- TiBeAg2Se4(001) slab (space group I-42m, no. 121), from the bulk band edges: ML-r2SCAN+rVV10 valence band maximum below the vacuum level 5.2 eV